crystal  space group  method  result
MgSc2GaFeO7  Pm, #6  ML-r2SCAN  high-frequency dielectric constant ε∞ (r2SCAN) 4.42
La3TiTe6  Cmc2_1, #36  ML-HSE06  high-frequency dielectric constant 7.92
NaBe4SbO7  R-3m, #166  ML-r2SCAN  high-frequency dielectric constant 3.06
Gd2Ni2O7  Fd-3m, #227  ML-HSE06  high-frequency dielectric constant 8.7
YAuO3  Pbcm  ML-HSE06  high-frequency dielectric constant 4.85
Hf6Ti3AlS19  P1, #1  ML-r2SCAN  high-frequency dielectric constant ε∞ (r2SCAN) 8.5
Ca2Zr7GeS18  C2/m  ML-r2SCAN  high-frequency dielectric constant ε∞ (r2SCAN) 6.69
potassium uranate (K2UO4)  I4/mmm, #139  ML-HSE06  high-frequency dielectric constant 3.24
La2NiO5  P-1, #2  ML-r2SCAN  high-frequency dielectric constant ε∞ (r2SCAN) 6.41
C20H14O4  P-1, #2  ML-r2SCAN  high-frequency dielectric constant 3.26
Tm2Si9B36C  Cm, #8  ML-r2SCAN  high-frequency dielectric constant ε∞ (r2SCAN) 9.9
MgMn4Tl2Fe2Te9  I-4, #82  ML-r2SCAN  high-frequency dielectric constant ε∞ (r2SCAN) 9.0
YScO2F2  P2_1/c, #14  ML-r2SCAN  high-frequency dielectric constant ε∞ (r2SCAN) 3.40
MnV2O7  Cc, #9  ML-r2SCAN+U and HSE06  high-frequency dielectric constant 4.91
Rb2TiGeW2O8(AsO4)2  Pm  ML-r2SCAN  high-frequency dielectric constant ε∞ (r2SCAN) 3.32
K2Tl2SiS4  C222, #21  ML-r2SCAN  high-frequency dielectric constant ε∞ (r2SCAN) 5.01
Ra2RhTaO6  P2_1/c, #14  ML-HSE06  high-frequency dielectric constant 5.27
Rb8Li4TaNb3S16  P-1, #2  ML-r2SCAN and r2SCAN+rVV10  high-frequency dielectric constant 3.76
RaSn3SbAtO8  Cmcm  ML-r2SCAN  high-frequency dielectric constant ε∞ (r2SCAN) 4.48
RhScO3  R3c, #161  ML-HSE06, on the structure from r2SCAN+U  high-frequency dielectric constant 6.27
Cr2SiO4  Fd-3m  ML-HSE06, on the structure from r2SCAN+U  high-frequency dielectric constant 3.99
K2Mn2O7  P-1  ML-HSE06  high-frequency dielectric constant 3.09
Nd3Sn2BiO10  Pna21  ML-r2SCAN  high-frequency dielectric constant 4.67
manganese metagermanate (MnGeO3)  P-1, #2  ML-HSE06  high-frequency dielectric constant 3.45